Crystal	Space group	Theory	Predicted band-gap energy [eV]
LuNb6Sn6	#191	ML-r²SCAN	0.00
Ba3LaMg4	#119	ML-r²SCAN	0.00
RhAs	#225	ML-r²SCAN	0.00
Sc6MnZn5	#71	ML-r²SCAN	0.00
Mg3Al2Ga3Ni6Ag3	#6	ML-r²SCAN	0.00
Mg3Ni3Ag8Ga2	#221	ML-r²SCAN	0.00
Li5Mg5Cr12Ag18	C2/m	ML-r²SCAN	0.00
Pd2Ag3	#123	ML-r²SCAN	0.00
In4Se3	#166	ML-rev-vdW-DF2	0.00
Y4O4(O2)F2	#12	ML-r²SCAN	4.38
SrPd2Sb3	P21/c	ML-r2SCAN+rVV10	0.00
Zn5Ni3	#123	ML-r²SCAN	0.00